Estimates, from a fitted model

# ML-estimated modulus of compression [gigapascals]; ML-estimated volume per atom [Å³]; ML-estimated thermal conductivity [W/(cm K)]; ML-estimated Young's modulus [GPa]
PrSi12Ru4: 170 14.85 0.061 244
potassium cobalt oxide K3CoO2: 34.8 21.4 0.016 33.8
BaCsF7Mg2: 47.6 15.59 0.014 68
SbIn3O7: 178 12.01 0.042 193
Ti3Si0.68Ge0.32C2: 175 12.06 0.34 324
Ba3Ca6Cr5Ru3O26: 126 12.36 0.024 155
rhodium iridium phosphide RhIrP: 264 13.71 0.62 243
Co2H4Re6O25: 33.6 13.53 0.021 50
Ga-Fe-Ni compound GaFeNi9: 187 11.25 0.46 212
Ag3B3SbP3: 91 15.76 0.031 109
nickel molybdenum nitride Ni3Mo3N: 307 11.97 0.067 326
Ba1.94Eu0.06Ge5As8: 40.0 26.0 0.018 58
NaInCr4O8 (F-43m): 180 10.82 0.056 173
Mo3Sb6.2Te0.8: 112 22.3 0.036 156
europium platinum oxide EuPtO3: 192 12.43 0.055 166
SnS3: 28.4 22.6 0.028 45.9
Ti-Zn compound Ti5Zn8: 109 15.45 0.22 151
Nb2.95Ge1.05: 171 17.17 0.14 204
Cs2Al2: 10.9 45.3 0.041 14.7
HO2: 9.7 10.24 0.030 19.6
Hg2H3Cl (P-3m1): 14.3 17.93 0.013 16.7
Fe-Ni-Ir compound Fe2NiIr: 182 12.54 0.37 212
SmGe2Pt2: 141 18.41 0.15 87
lithium nickel bromide LiNiBr3: 21.1 23.3 0.015 26.9
indium gallium antimonide In0.12Ga0.88Sb: 55 29.2 0.09 76
Ge0.95Se0.85S0.15: 36.7 22.6 0.013 47.6
Mg0.99Mn0.01O2H2: 40.8 8.19 0.16 88
silver germanide Ag0.95Ge0.05: 102 16.95 1.2 83
thulium antimonide Tm2Sb: 71 26.5 0.09 101
magnesium tungsten fluoride MgWF6: 38.9 13.85 0.038 69
Ca0.9Mg0.1NiSi2O6: 125 10.80 0.048 182
ScAsO4: 175 11.30 0.09 196